Estimated by a model fitted to DFT

hafnium oxide (HfO2) [Pca2_1, no. 29], Na-vacancy pair (Na_Hf–Vac_O); ML-HSE06; complex binding energy for E_F = E_v + E_g/2 (> 0 is attractive) 2.31 eV
alpha-alumina [R-3c, no. 167], Fe-vacancy pair (Fe_Al–Vac_O); estimated HSE06 (remark: shallow levels aren't counted); (-/2-) thermodynamic transition level above the valence band edge 7.07 eV